Machine-learning estimates, not calculations

At the surrogate HSE06 level, a N_O substitution paired with interstitial nickel in bixbyite In2O3 shows a reaction energy gain for N_O(+1) + Ni_i(+2) → N_O–Ni_i(+3) of -0.17 eV.
According to surrogate HSE06, a B atom occupying a Zn site paired with C replacing an O atom in wurtzite ZnO [P63mc] has a charge-conserving binding energy for B_Zn(+1) + C_O(+2) → B_Zn–C_O(+3) of 0.57 eV.
At the ML-HSE06 level, substitutional Al on the O sublattice next to interstitial Co in alpha-Al2O3 [R-3c] shows a binding energy (positive if they attract) (Al_O(-1) + Co_i(-1) → Al_O–Co_i(-2)) of 1.38 eV.
According to surrogate HSE06, the N_O-Cl_i pair in hexagonal La2O3 has a binding energy of the neutral pair of 1.19 eV.
At the surrogate HSE06 level, substitutional Mn on the Zr sublattice paired with an extra, interstitial Na atom in monoclinic ZrO2 shows a fixed-charge binding energy for Mn_Zr(0) + Na_i(+1) → Mn_Zr–Na_i(+1) of 0.34 eV.
At the ML-estimated HSE06 level, the As_Si-Be_i complex in silicon shows an energy lowering upon pairing, As_Si(+1) + Be_i(0) → As_Si–Be_i(+1) of 0.29 eV.
At the surrogate HSE06 level, a nearest-neighbor pair of Ta replacing a Hf atom and substitutional Ca on the Hf sublattice in HfO2 [Pca21] shows a binding energy of the +1 complex of 0.29 eV.
According to ML-predicted HSE06, a complex of a Fe_Al substitution and a nitrogen atom occupying an aluminum site in wurtzite AlN has a binding energy (positive if they attract) (Fe_Al(0) + N_Al(0) → Fe_Al–N_Al(0)) of 0.56 eV.